Surrogate-model predictions

monoclinic ZrO2, gallium in place of one zirconium atom paired with a Na_Zr substitution | ML-HSE06 | binding energy (attraction positive) for Ga_Zr(-1) + Na_Zr(-1) → Ga_Zr–Na_Zr(-2): 0.82 eV
α-Al2O3, beryllium interstitial paired with interstitial hydrogen | ML-estimated HSE06 (remark: shallow levels aren't counted) | transition level below conduction band (+3/+1): 4.24 eV
wurtzite GaN [P63mc], complex of indium replacing a gallium atom and sodium substituting for gallium | ML-predicted HSE06 | defect-pair binding energy for In_Ga(0) + Na_Ga(-1) → In_Ga–Na_Ga(-1): 0.01 eV
polar orthorhombic HfO2, As on Hf's site next to interstitial H | ML-HSE06 (remark: shallow levels aren't counted) | transition level for +2/0 relative to the VBM: 3.1 eV
4H-SiC, S on the C sublattice next to one As atom in place of a host Si atom | ML-predicted HSE06 | binding energy with the Fermi level at the valence band's top: -1.49 eV
anatase (TiO2), interstitial Na next to interstitial Na | ML-HSE06 | pair binding energy at total charge +2: -0.06 eV
quartz-type GeO2, vacancy on the O sublattice next to Ta substituting for Ge | estimated HSE06 | charge-neutral pair binding energy: 0.34 eV
silicon, interstitial C next to interstitial Fe | ML-HSE06 | reaction energy gain for C_i(0) + Fe_i(0) → C_i–Fe_i(0): 1.5 eV
c-In2O3, complex formed by W on the In site and vanadium at an interstitial site | estimated DFT-HSE06 | E_bind for E_F = E_v + E_g/2 (energy released on pairing): -2.61 eV
SiO₂ [P3₂21], diffusion of interstitial vanadium, α-quartz, q = 0 | surrogate r2SCAN | migration barrier: 0.84 eV
beta-Ga2O3 [C2/m], nearest-neighbor pair of a Na_Ga substitution and a germanium atom occupying a gallium site | ML-estimated HSE06 | charge-conserving binding energy for Ge_Ga(+1) + Na_Ga(-1) → Ge_Ga–Na_Ga(0): 0.64 eV
cubic Sc2O3 [Ia-3], nearest-neighbour pair of Re on the Sc sublattice and an interstitial O atom | ML-HSE06 | binding energy for E_F pinned at the conduction band's bottom: -0.6 eV
germanium, first-neighbour pair formed by Cl on the Ge sublattice and one B atom in place of a host Ge atom | ML-predicted HSE06 (remark: shallow levels aren't counted) | transition level above valence band (+1/0): 0.49 eV
zinc-blende InP, substitutional Si on the P sublattice beside substitutional Ba on the In sublattice | ML-predicted HSE06 (remark: shallow levels aren't counted) | -1/-2 level relative to the VBM: 1.03 eV
rutile SnO2, first-neighbour pair formed by the H_i defect and a single B atom replacing Sn | ML-estimated HSE06 | binding energy (attraction positive) for B_Sn(0) + H_i(+1) → B_Sn–H_i(+1): 0.92 eV
diamond, interstitial N next to interstitial Na | ML-HSE06 | association energy for N_i(-1) + Na_i(+1) → N_i–Na_i(0): 2.66 eV
LaAlO3, Sb on interstitial sites [+3], rhombohedral | estimated r2SCAN | energy barrier for diffusion (excluding formation): 1.82 eV
zinc-blende GaAs, chlorine atom at an interstitial site beside beryllium in place of one gallium atom | estimated HSE06 (remark: shallow levels aren't counted) | -1/-2 level relative to the VBM: 1.16 eV
wurtzite ZnO, Sn on Zn's site next to interstitial Li | estimated HSE06 | defect-pair binding energy for Sn_Zn(+1) + Li_i(+1) + e⁻ → Sn_Zn–Li_i(+1): 0.06 eV
wurtzite AlN [P63mc], complex of magnesium on the aluminum site and a nitrogen interstitial | ML-HSE06 (remark: shallow levels aren't counted) | -2/-4 level relative to the VBM: 5.42 eV
BN, interstitially diffusing La, q = +3, zinc-blende | ML-estimated r2SCAN | rate-limiting migration barrier: 3.07 eV
GaSb [F-43m], vacancy-mediated Ba diffusion, zinc-blende, on Ga's site, paired with a vacancy of Ga, charge -4 | surrogate r2SCAN | diffusion barrier: 2.32 eV
wurtzite BeO [P63mc], La on Be's site next to Y on Be's site | estimated HSE06 | complex binding energy, La_Be(+1) + Y_Be(+1) → La_Be–Y_Be(+2): -0.36 eV